Estimates, from a fitted model

ML-estimated modulus of compression [gigapascals]
Eu₂S₃ = 81
ordered K₀.₅Na₀.₅Tm₃S₅ = 58
VNiSe2 = 79
Al₄MnC₄ = 175
K0.99Na0.01AlSiO4 = 58
Au21Rb12Sn4 = 32.7
Al₂CaO₇Sm₂ = 173
calcium disulfide = 62
NaPd2Sb2 = 70
InFe = 84
In₂W₂C = 141
Rb₅GaSe₄ = 18.1
Ag₄GeO₃ = 73
V2C3 = 256
Pb₃MgTa₂O₉ = 111
As₃O₈ = 91
BaRbF3 = 38.0
rhombohedral TbAl₃In₄O₁₂ (R32) = 192
Rb₃Bi₂Cl₉ = 15.3
Sr₂HfO₄ = 129
Ca₉Al₇N₁₃ = 122
cubic Ga₁.₂₅₁In₀.₈₃₄S₃ (Fd3̄m) = 56
Al₀.₂Fe₀.₈O₂H = 146
EuY₂F₈ = 87
Cr₃N₂ = 267
AlMo2C = 209
Sr₂Ni₁₇ = 132
Mg1.9Ba0.1SiO4 = 131
Fe₀.₉₉Te₀.₈₂Se₀.₁₈ = 34.9
Gd₉ZrSn₂₁ = 64
molybdenum pentoxide = 41.7
Nb₀.₈₂Mo₀.₁₈ = 184